Estimated by a model fitted to DFT

ML-predicted HSE06 run on α-Al2O3 (R-3c), substitutional sodium on the aluminum sublattice paired with selenium at an oxygen site finished: binding energy for Na_Al(-1) + Se_O(+2) → Na_Al–Se_O(+1) = 3.18 eV
ML-HSE06 run on monoclinic HfO2, complex of Ag on the Hf sublattice and Sn at a site normally held by Hf at nearest-neighbour separation finished: complex binding energy for total charge -3 = 0.17 eV
ML-predicted HSE06 run on diamond-cubic Ge, N on Ge's site next to Pd on Ge's site finished: energy lowering upon pairing, N_Ge(+1) + Pd_Ge(0) → N_Ge–Pd_Ge(+1) = 1.13 eV
estimated HSE06 run on cubic GaP, In in place of one Ga atom paired with a C_i interstitial finished: pair binding energy at total charge -2 = 0.1 eV
ML-estimated HSE06 run on fluorite CaF2, hafnium on the calcium site next to a fluorine atom at an interstitial site finished: binding energy (positive if they attract) (between neutral defects) = 6.87 eV
estimated HSE06 run on quartz-type GeO2, complex of an Al atom occupying a Ge site and a Na atom occupying a Ge site (remark: shallow levels aren't counted) finished: (-2/-3) level measured from the valence band maximum = 3.71 eV
ML-estimated HSE06 run on diamond cubic Si, complex of the Au-on-Si substitution and an interstitial N atom at nearest-neighbour separation finished: equilibrium binding energy at the valence band's top = 0.91 eV
ML-predicted HSE06 run on bulk 2H-WSe2, one Te atom in place of a host Se atom directly beside one Zn atom in place of a host W atom (remark: shallow levels aren't counted) finished: thermodynamic -2/-3 level above the valence band = 1.19 eV
ML-estimated r2SCAN run on ZrO2 (P21/c), migration of interstitial B, monoclinic, charge -1 finished: migration enthalpy = 1.75 eV
ML-predicted HSE06 run on diamond (C), Fe at an interstitial site and the C interstitial side by side finished: neutral binding energy = 4.52 eV
ML-estimated HSE06 run on quartz (SiO2) (P3221), Hf on Si's site next to S on O's site (remark: shallow levels aren't counted) finished: 0/-2 charge-state transition energy above the VBM = 7.26 eV
ML-predicted r2SCAN run on wurtzite GaN, Ni atom at an interstitial site with charge +3 finished: activation energy for migration = 1.46 eV